Calculated results with some random noise added

Compound, Symmetry, Case, Theory, Remark, Defect-pair binding energy for C_O(+3) + W_Hf(+1) → C_O–W_Hf(+4) [eV]
monoclinic HfO2, P21/c, W on the Hf sublattice next to C on the O sublattice, approximate HSE06, the host may rearrange around C_O–W_Hf(+4); C_O–W_Hf can rearrange into a lower defect, 0.81